P21/c As2Se3(010) on Cmcm CaPtO3(110) by ML-r2SCAN+rVV10 (remark: this method failed a lab check) → work of separation per unit area 1.16 J/m^2
ZrSi2(010) grown on tetragonal PbTiO3(100) by ML-r2SCAN+rVV10 (remark: this method failed a lab check) → work of separation per unit area 2.27 J/m^2